Surrogate-model predictions

Q: What does estimated HSE06 give for a selenium–lanthanum defect pair (SeO–LaAl) in α-Al₂O₃ in R3̄c, no. 167?
A: The E_b (positive if bound) for La_Al¹⁺ + Se_O³⁺ ⇌ (La_Al-Se_O)⁴⁺ is 1.12 eV.

Task: estimate the ML-estimated HSE06 result for a platinum–gallium defect pair (PtSi–GaC) in 3C-SiC.
Answer: E_b (positive if bound) for neutral pair from neutral constituents 1.5 eV